Approximate values from a learned model for real and hypothetical materials

[ML-r2SCAN meta-GGA] AgMg2InS4 [Pmn21] (remark: without LO-TO splitting): maximum zone-center phonon frequency (no LO-TO splitting) = 357 cm⁻¹
[ML-r2SCAN meta-GGA] RbKFCu [P-3m1]: ΔHf = -1.21 eV/atom
[ML-r2SCAN meta-GGA] Mn3IrN [Pm-3m], (Mn_Ir + Ir_Mn) defect complex, charge: 0: formation energy of a pair of neighbouring anti-site defects = 1.90 eV
[ML-r2SCAN+rVV10] Mg2HgSnTe2S2 [C2], 300 K: phonon thermal conductivity of the isotopically pure crystal = 1.08 W/m-K
[ML-r2SCAN+rVV10] Cu2As3Br [C2/c] (remark: without LO-TO splitting): maximum zone-center phonon frequency (no LO-TO splitting) = 286 cm⁻¹
[ML-r2SCAN meta-GGA] rankinite (tricalcium disilicate): high-frequency relative permittivity = 2.82
[ML-r2SCAN+rVV10] amorphous Zn57S24Mg19 oxide (remark: a learned potential made the glass): density (d) = 4.29 g/cc
[ML-HSE06 hybrid DFT] HgTa2S11 [Ibam]: estimated VBM–CBM gap = 1.83 eV
[ML-r2SCAN meta-GGA] Sr4La2Cu3Ge12Au9 [R-3]: ħω_p = 3.43 eV
[ML-HSE06+SOC] interface of In0.75Al0.25As0.375P0.625 with Al0.625Ga0.375As0.125Sb0.875, strained to In0.625Ga0.375As (001) (remark: this method failed a lab check): ΔEc (Al0.625Ga0.375As0.125Sb0.875 relative to In0.75Al0.25As0.375P0.625) = 0.57 eV
[ML-HSE06 hybrid DFT] La2Gd4O9 [C2]: estimated VBM–CBM gap = 5.11 eV
[ML-r2SCAN meta-GGA] Al3MoO6 [R-3]: mean linear CTE at 300 K = 5.8 ×10⁻⁶ K⁻¹
[ML-r2SCAN meta-GGA] Na2HgSiO4 [I-42m]: compression modulus = 81 GPa
[ML-r2SCAN meta-GGA] K3NaTa2O8 [R3m]: compression modulus = 46.3 GPa
[ML-r2SCAN+rVV10] monolayer α-In2Se3 (octahedral In down) on Ti(0001): ideal work of separation (unrelaxed) = 6.54 J m⁻²
[ML-r2SCAN+rVV10] cubic TaC(100)/hexagonal Zn(0001) stack (remark: this method failed a lab check): work of separation = 1.32 J m⁻²
[ML-r2SCAN meta-GGA] LiMnS2 [I-42d]: compression modulus = 45.7 GPa
[ML-HSE06 hybrid DFT] CsAgSe4 [P212121]: estimated VBM–CBM gap = 2.02 eV
[ML-r2SCAN meta-GGA] amorphous Mg71As29 oxide (remark: a learned potential made the glass): static relative permittivity = 10.0
[ML-r2SCAN+rVV10] CaY2HfSe6 [Imma], neutral Hf vacancy, Hf-rich growth conditions: energy of formation = 8.07 eV
[ML-r2SCAN+rVV10] Al(001)–rock salt-type HfN(110) interface (remark: this method failed a lab check): work of separation = 2.89 J m⁻²
[ML-HSE06 hybrid DFT] ordered SnTe0.75S0.25 [Cmmm]: estimated VBM–CBM gap = 0.00 eV
[an ML model of the study of adsorption in HSE06+D4 (starting from r2SCAN+rVV10's structures)] ScAl3SiC4 [P3m1], (11-20) surface: ΔE_ads(H2O) at the HSE06-D4 level = -1.41 eV
[ML-r2SCAN meta-GGA] silicon barium titanium oxide glass (Si0.62Ba0.29Ti0.09O1.71) (remark: a learned potential made the glass): static relative permittivity = 8.5